Predictions of a model fitted to DFT for materials that may not exist.

Calculations on Im-3m K(100) on Pnma Pd3B(010), fit 3 with ML-r2SCAN+rVV10 (remark: this method failed a lab check) yield a work of interfacial separation of 1.42 J/m2.
With ML-r2SCAN+rVV10, we obtain for amorphous Si87Co13 oxynitride with 67% N (remark: a learned potential made the glass) a Young's modulus E of 191 GPa.
With ML-r2SCAN+rVV10, we obtain for Mg₃YAsP₂ [P3̄m1, no. 164] an effective hole mass of 0.50 mₑ.
Calculations on non-crystalline Si–Sc–O–N (25.3 at.% Si, 12.5 at.% Sc, 47.9 at.% O and 14.3 at.% N) with ML-HSE06 (remark: a learned potential made the glass) yield an estimated gap with tail states of 4.43 eV.
With ML-r2SCAN, we obtain for a (112̄0) slab of Pt₅Pr [P6/mmm, no. 191] a WF of 4.57 eV.
With ML-r2SCAN, we obtain for non-crystalline Al₂₄Mg₇.₇La₄.₅Ge₄.₅O₅₉.₃ (remark: a learned potential made the glass) an estimated gap with tail states of 3.92 eV.
With ML-r2SCAN+rVV10 with HSE06 band edges, we obtain for the Cr(110)/single-layer MoSe₂ junction (remark: this method failed a lab check) an n-type barrier height of 0.81 eV.
Calculations on the junction between ZnₓMg₁₋ₓSe (x = 0.9375) and In₀.₂₅Al₀.₁₈₇₅Ga₀.₅₆₂₅As₀.₂₅Sb₀.₇₅ (substrate: GaAs(110)) with ML-HSE06+SOC (remark: this method failed a lab check) yield a conduction band offset Ec(In₀.₂₅Al₀.₁₈₇₅Ga₀.₅₆₂₅As₀.₂₅Sb₀.₇₅) − Ec(Zn₀.₉₃₇₅Mg₀.₀₆₂₅Se) of -0.12 eV.